Approximate values from a learned model for known or invented materials (not calculations)

We ran ML-r2SCAN+U on monoclinic Ca1 O6 Ti2 Y1 in Pc, no. 7 and found that its predicted E_gap is 0.59 eV.
When orthorhombic Ba4 O12 Ru1 Sn3 in Imm2, no. 44 is calculated with ML-r2SCAN, the effective mass (holes) is 4.8 m0.
When cubic B6 Bi2 Co21 in Fm-3m, no. 225 is calculated with ML-r2SCAN, the E_f is 0.00 eV atom⁻¹.
When non-crystalline Te-Sb-Si (21 at.% Sb and 9 at.% Si, balance Te) is calculated with ML-r2SCAN+rVV10 (remark: a learned potential made the glass), the material density is 5.46 g/cc.
We ran ML-DD-RSH-CAM on Cr on Hf's site in SrHfO3 in Pnma (remark: further charges may be stable) and found that its charge-state transition level (0/+) referenced to the VBM is 1.52 eV.
We ran ML-r2SCAN on tetragonal Au1 Pd1 Pt4 Zn1 in P42, no. 77 and found that its ωp is 5.04 eV.
When the (10-12) surface of trigonal Mg2 O3 Sr1 in P-3m1, no. 164 (from the bulk band edges) is calculated with ML-HSE06, the ionization potential is 4.87 eV.
When the Zn0.1875Cd0.8125Se/InAs heterojunction, strained to InAs0.25P0.75 (001) is calculated with ML-HSE06 with spin–orbit coupling (remark: this method failed a lab check), the hole barrier from Zn0.1875Cd0.8125Se into InAs is -0.86 eV.
When triclinic Cd1 In1 O5 Sr1 in P-1, no. 2 is calculated with ML-r2SCAN+U (remark: without LO-TO splitting), the highest phonon wavenumber at q = 0 (without LO–TO splitting) is 893 cm-1.
We ran ML-r2SCAN+rVV10 on bilayer CuS2Cl (remark: this method failed a lab check) and found that its work of separation is 0.273 J/m^2.
We ran ML-HSE06 on FrGaCl4 in Pnna and found that its high-frequency relative permittivity is 2.57.
We ran ML-r2SCAN on tetragonal As2 Cu1 Hf1 in P-4c2, no. 116 and found that its shear modulus is 44.5 GPa.
When the rhombohedral ZrCl2 (0001)/orthorhombic K2SO4 (001) heterointerface is calculated with ML-r2SCAN+rVV10 with HSE06 band edges, the hole barrier from ZrCl2 into K2SO4 is 2.20 eV.
We ran ML-r2SCAN+rVV10 on monoclinic P2 Sc2 Se6 in C2, no. 5 (remark: without LO-TO splitting) and found that its highest phonon wavenumber at q = 0 (without LO–TO splitting) is 461 cm-1.
When Sc5Pb3/SiGe (001) is calculated with ML-r2SCAN, the interfacial energy is -0.22 J/m^2.
When trigonal Ca3 Pt3 S17 Te1 Zr3 in P3, no. 143 (at 300 K) is calculated with ML-r2SCAN+rVV10, the monoisotopic lattice thermal conductivity is 1.13 W/m·K.